At the ML-r²SCAN level, a neutral N vacancy defect in zirconium nitride ZrN (space group Fm-3m, #225) (N-rich) shows a formation energy E_f of 3.55 eV.
According to ML-r²SCAN, a neutral O vacancy defect in LaBiO2I2 (space group P4mm, #99) (O-rich) has a formation energy E_f of 4.72 eV.
At the ML-r²SCAN level, a neutral N vacancy defect in titanium tin nitride Ti5Sn3N (space group P63/mcm, #193) (N-rich) shows a formation energy E_f of 3.32 eV.
At the ML-r²SCAN level, a neutral Ga vacancy in FeIr4Ga3 (space group Im-3m) (Ga-rich) shows a formation energy E_f of 0.80 eV.
According to ML-r²SCAN, a neutral Au vacancy defect in Fe-Pt-Au compound Fe5Pt4Au (space group P4/nmm, #129) (Au-rich) has a formation energy E_f of 1.11 eV.
According to ML-r²SCAN, a neutral O vacancy in LaAs5(BO3)6 (space group P-3) (O-rich) has a formation energy E_f of 4.19 eV.
At the ML-r²SCAN level, a neutral O vacancy defect in potassium iridium oxide K6Ir2O9 (space group Pmmn, #59) (O-rich) shows a formation energy E_f of 1.20 eV.
According to ML-r²SCAN, a neutral Y vacancy in YInO2 (space group P63/mmc) (Y-rich) has a formation energy E_f of 8.92 eV.
According to ML-r²SCAN, a neutral Ir vacancy defect in cerium iridium silicide CeIrSi3 (space group I4mm, #107) (Ir-rich) has a formation energy E_f of 4.03 eV.
At the ML-r2SCAN+U level, a neutral Ca vacancy defect in calcium vanadium oxide Ca6VO8 (space group Fm-3m, #225) (Ca-rich) shows a formation energy E_f of 4.64 eV.
At the ML-r²SCAN level, a neutral In vacancy defect in ordered ZnIn0.75Al0.25 (space group P4/mmm, #123) (In-rich) shows a formation energy E_f of 0.14 eV.
According to ML-r²SCAN, a neutral Ag vacancy in Fe5Os4Ag (space group P4/mmm) (Ag-rich) has a formation energy E_f of 1.05 eV.
At the ML-r2SCAN+rVV10 level, a neutral Pt vacancy defect in platinum sulfide PtS2 (space group P-3m1, #164) (Pt-rich) shows a formation energy E_f of 4.14 eV.
At the ML-r²SCAN level, a neutral As vacancy defect in Cu3As4O6F6 (space group Cm, #8) (As-rich) shows a formation energy E_f of 4.14 eV.
According to ML-r2SCAN+U, a neutral Ca vacancy defect in calcium indium oxide CaIn2O4 (space group Fd-3m, #227) (Ca-rich) has a formation energy E_f of 10.59 eV.
At the ML-r²SCAN level, a neutral B vacancy defect in V5Ge3B (space group P63/mcm, #193) (B-rich) shows a formation energy E_f of 0.86 eV.
According to ML-r²SCAN, a neutral Ba vacancy in Ba8CuAu2 (space group C2/m) (Ba-rich) has a formation energy E_f of 0.95 eV.
At the ML-r²SCAN level, a neutral Cr vacancy in MnCr6Pd6Se4 (space group C2/m) (Cr-rich) shows a formation energy E_f of 0.41 eV.
According to ML-r²SCAN, a neutral B vacancy defect in Ba3Ga(BO3)3 (space group P63cm, #185) (B-rich) has a formation energy E_f of 8.87 eV.
At the ML-r²SCAN level, a neutral As vacancy defect in barium gallium arsenide Ba5Ga2As (space group I4/mcm, #140) (As-rich) shows a formation energy E_f of 3.51 eV.
At the ML-r²SCAN level, a neutral La vacancy defect in lanthanum nickel silicide LaNi2Si2 (space group C2/c, #15) (La-rich) shows a formation energy E_f of 4.54 eV.
According to ML-r²SCAN, a neutral Pr vacancy defect in Pr-Pt-In compound PrPtIn4 (space group Cmcm, #63) (Pr-rich) has a formation energy E_f of 2.79 eV.
At the ML-r²SCAN level, a neutral Ru vacancy defect in La-Ru-Rh compound La6RuRh (space group R-3, #148) (Ru-rich) shows a formation energy E_f of 1.33 eV.
At the ML-GGA-PBEsol level, a neutral Sn vacancy defect in Sn-Ni-Cu compound SnNi2Cu (space group P4/mmm, #123) (Sn-rich) shows a formation energy E_f of 1.87 eV.